ML estimates for known or invented materials (not calculations)

According to ML-r2SCAN meta-GGA, LiTi4N4 in P4222 has a bulk modulus of 212 GPa.
At the ML-r2SCAN meta-GGA level, the orthorhombic Ga2Te2Ti5(101) surface in Cmce shows a surface energy of 1.15 J/m².